Output of a DFT surrogate:

[ML-r2SCAN+U] Ca3 Fe3 O28 Pd3 Te2 (P1, No. 1): hole effective mass m_h* = 14.7 mₑ
[ML-r2SCAN+rVV10] SeF6 (Pnma), (001) surface: γ_surf = 0.09 J m⁻²
[ML-r2SCAN] Au1 In1 S2 (Pnna, No. 52) (remark: without LO-TO splitting): highest-frequency Γ mode without LO–TO splitting = 364 cm⁻¹
[ML-r2SCAN with HSE06 band edges] Ti3Ga deposited on zinc sulfide (001) (remark: this method failed a lab check): n-type barrier height = 1.00 eV
[ML-r2SCAN+U] CaPtMn4O10 (Amm2), at 300 K: k_L (no isotope scattering) = 13.5 W/m-K
[ML-r2SCAN] TlAlO2 (R-3m), (01-15) surface: γ_surf = 0.39 J m⁻²
[ML-r2SCAN+rVV10] AlPoI (P21/c), (011) surface: γ_surf = 0.21 J m⁻²
[ML-r2SCAN+rVV10 on a learned potential's paths] tungsten diselenide (R3m, No. 160), Se diffusing interstitially, path: the easiest: E_mig = 0.25 eV
[ML-r2SCAN] Hf3 O8 Sn1 (P-1, No. 2): optical dielectric constant = 4.47
[ML-r2SCAN+rVV10] Ba2 La1 Np1 S6 (P21/c, No. 14): isotopically pure average lattice thermal conductivity at 300 K (r2SCAN, BTE) = 1.10 W/m-K
[ML-r2SCAN] C2 Cu1 Hf3 Zr2 (Pm-3m, No. 221), neutral Cu vacancy, copper-rich environment: formation energy = 1.78 eV
[ML-r2SCAN+rVV10] amorphous Si0.55Se0.35Te0.1 (remark: a learned potential made the glass): formation energy per atom (E_form) = -0.13 eV/atom
[ML-HSE06] Al1 Hf2 Pd2 Sb1 (I-42d, No. 122), Nb-for-Sb substitution (remark: further charges may be stable): (0/1+) CTL above the VBM = 0.05 eV
[ML-r2SCAN with HSE06 band edges] BeCN2 (I-42d), Zn on Be's site (remark: further charges may be stable): (0/1+) CTL above the VBM = 0.54 eV
[ML-r2SCAN with hybrid band edges] gallium nitride with an amorphous Ti0.7Zr0.3O1.45N0.36 overlayer (remark: a learned potential made the glass; this method failed a lab check): CBO (Ti0.7Zr0.3O1.45N0.36 − GaN) = 0.31 eV
[ML-r2SCAN] Ca4 O2 Si1(120) surface (Amm2, No. 38): γ_surf = 0.80 J m⁻²
[ML-r2SCAN] La3 O7 Ta1 (C2221, No. 20): isotopically pure average lattice thermal conductivity at 300 K (r2SCAN, BTE) = 2.43 W/m-K
[ML-r2SCAN] Cu5 Hf1 Pt6 (Cmmm, No. 65): estimated E_g = 0.00 eV
[ML-r2SCAN+rVV10] Na1 Pm1 S2 (R-3m, No. 166): electron effective mass m* = 0.54 mₑ
[ML-r2SCAN on a learned potential's paths] magnesium silicon arsenide (I-42d, No. 122), Mg diffusing interstitially, ion charge: 2, path: the easiest: E_mig = 0.29 eV
[ML-r2SCAN] Li2 O6 Rh2 Sn1 (C2/c, No. 15): hole effective mass m_h* = 5.3 mₑ
[ML-r2SCAN with HSE06 band edges] ordered Sr0.5Ca0.5O (I41/amd, No. 141), Li-for-Ca substitution (remark: further charges may be stable): (0/1+) CTL above the VBM = 0.48 eV
[ML-r2SCAN+rVV10] rhombohedral scandium chloride (0001)/cubic cesium bromide (110) interface, lattice match 2 (remark: this method failed a lab check): work per unit area to separate the interface into two free surfaces = 0.17 J m⁻²
[ML-r2SCAN+rVV10 with HSE06 band edges] cubic indium phosphide (100)/1:2 ordered perovskite barium magnesium niobate (01-11) stack: VBO (InP − Ba3MgNb2O9) = 2.47 eV